| Formula | Space group | System | Functional | Surface energy [J/m^2] |
|---|---|---|---|---|
| BaSeCl | No. 12 | (401) face | ML-r²SCAN+D4 | 0.32 |